Estimates, from a fitted model

Columns: ML-estimated bulk modulus B [GPa]; ML-estimated highest optical phonon frequency [cm⁻¹]
P7 Re3 (Im3̄m, no. 229) | 212 522
Al0.4W0.6Ti | 158 361
Na₀.₄Li₀.₆Bi₂AuO₅ (P4̄b2, no. 117) | 59 667
Co₀.₀₄Cu₀.₉₆ | 144 263
ZrAs₁.₅₉Se₀.₃₈₂₂S₀.₀₀₇₈ | 117 270
Cs2Ce3Br11 | 16.4 180
Hf1 N3 | 160 1456
C2 Cu1 O9 V1 | 24.9 1591
Au2S2O7 | 28.6 1176
C2 Cs2 Mg1 O6 | 39.6 1406
C3 Rb1 (I4/mcm, no. 140) | 22.6 2444
Lu2N0.6O2.4 | 162 717
O1 Sb2 Zn4 | 61 370
Nb₀.₅₃Mo₀.₄₇C₂ | 297 925
Co2 Sc2 Sn1 | 103 305
Ge2 Mg1 O6 Sr1 | 99 890
Ag1 Ge1 Nd1 | 84 199
H2 Mg4 O9 Si2 | 95 2258
La1 Os5 (P6/mmm, no. 191) | 237 242
Al12 Gd3 Sc1 | 80 340
Tl₀.₉₄Mg₀.₀₆ | 32.8 129
Cu1 La2 S3 Te1 | 60 314
Br3 Co1 O9 | 24.8 929
Ir1 Mn2 O4 Ti2 | 166 575
Al2 Ca1 O7 Sm2 | 173 747
K1 Ni3 | 71 305
Al2 Co3 O14 Rb9 Ru2 | 51 794
Al2Cu3Te18Si6 | 30.6 487
Ag1 O2 Zn1 | 113 567
HAg3(RhO3)2 | 109 1250
Er3 Fe5 O12 | 164 724
Ca2 S4 Si1 | 47.0 536